Machine-learning estimates, not calculations

ML-predicted HSE06 predicts that the nearest-neighbour pair of a vacancy left by a missing Se atom and Ge at a site normally held by Zn in zinc-blende ZnSe has a defect-pair binding energy for Ge_Zn(+2) + v_Se(0) → Ge_Zn–v_Se(+2) of 0.92 eV.